Estimates from a network trained on simulations for possibly hypothetical materials (not first-principles results):

Formula, Space group, System, Theory, Result
Fe2Ni3, Fdd2, -, ML-DFT-r2SCAN, vibrational free energy (298 K) -3 meV/atom
Ti4Ir3, C2/m, -, ML-DFT-r2SCAN, largest atomic moment 0.40 μB
AlS(SH), Pnma, "v(Al)⁰ center, under aluminum-rich conditions", ML-DFT-r2SCAN, unrelaxed formation energy 7.2 eV
Heusler Co2FeGa, -, -, ML-DFT-r2SCAN, vibrational free energy (200 K) 26.6 meV/atom
MnTi2O6, Pbcn, -, ML-r2SCAN+U and HSE06, birefringence 0.162
ordered Dy2Br2.5Cl0.5, C2/m, -, ML-r2SCAN+rVV10, resistivity times mean free path along worst axis 282 ×10⁻¹⁶ Ω m²
Sr3Ca12V6Zn17Cu2, P4/mmm, -, ML-DFT-r2SCAN, volume 22.6 Å³ per atom
GdZr4Se8, R-3m, -, ML-r2SCAN+rVV10, longitudinal sound speed 4.12 km/s
Y2NiIrZr, Imm2, -, ML-DFT-r2SCAN, longitudinal sound speed 4.21 km/s
Fe3Pt4, R-3, -, ML-DFT-r2SCAN, permittivity at 633 nm (ε1) -6.0
KBiPdF5, C2/c, -, ML-r2SCAN shifted to the HSE06 gap, onset of direct absorption at 10 per μm 2.35 eV
TlAgCd2S4, I-42m, -, ML-DFT-r2SCAN, hole mass (along c) 0.90 m_e